Machine-learning estimates, not calculations

When the Fe(110)/Al2O3(100) (β-gallia type) interface is calculated with estimated r²SCAN+rVV10 (remark: this method failed a lab check: a work of adhesion's change between two substrates), the interfacial work of separation is 1 J m-2. We ran estimated r²SCAN+rVV10 on cubic Laves phase HfMo2(111) on top of γ′-Cu3Al(100) and found that its interfacial work of separation is 4.1 J m-2.